These calculated values have been blurred a little, so none is exact

| formula | system | theory | complex binding energy, La_Hf(-1) + Cu_i(+2) → La_Hf–Cu_i(+1) [eV] |
|---|---|---|---|
| monoclinic HfO2 | nearest-neighbor pair of an extra, interstitial Cu atom and La at a Hf site | approximate HSE06 | 0.51 |